Surrogate-model predictions

1. PdSb2 (110)/PaN (111): ML-estimated r2SCAN+rVV10 interfacial work of separation 2.96 J/m2
2. I-42d CuInS2(110) on Im-3 IrP3(110): ML-estimated r2SCAN+rVV10 interfacial work of separation 1.49 J/m2
3. PtSe2 (0001)/FeSi (100): ML-estimated r2SCAN+rVV10 (remark: this method failed a lab check: work of separation) interfacial work of separation 1.41 J/m2
4. Nb4AlC3 (0001)/K3Bi (10-10): ML-estimated r2SCAN+rVV10 (remark: this method failed a lab check: work of separation) interfacial work of separation 0.95 J/m2
5. Al (001)/Sn-terminated orthorhombic perovskite-type SrSnO3 (010): ML-estimated r2SCAN+rVV10 (remark: this method failed a lab check: a work of adhesion's change between two substrates) interfacial work of separation 2.3 J/m2
6. P4/mmm PdHg(111) on Fm-3m CdF2(111): ML-estimated r2SCAN+rVV10 (remark: this method failed a lab check: work of separation) interfacial work of separation 0.6 J/m2
7. Pb (110)/Bi2MgO6 (110): ML-estimated r2SCAN+rVV10 (remark: this method failed a lab check: work of separation) interfacial work of separation 2.88 J/m2
8. tetragonal YSi2 (103)/MnGa (001): ML-estimated r2SCAN+rVV10 interfacial work of separation 3.3 J/m2
9. Hf5Si3 (10-10)/Sb2S3 (100): ML-estimated r2SCAN+rVV10 (remark: this method failed a lab check: work of separation) interfacial work of separation 2.85 J/m2
10. Pnma NiSi(001) on Pnma Cr3C(011): ML-estimated r2SCAN+rVV10 interfacial work of separation 4.18 J/m2
11. Ir(001) on CoSi2(111) (fluorite structure): ML-estimated r2SCAN+rVV10 (remark: this method has passed no lab check, and failed one on pairs that react) interfacial work of separation 4.92 J/m2
12. hexagonal BN (0001)/Nd2O3 (0001): ML-estimated r2SCAN+rVV10 interfacial work of separation 0.27 J/m2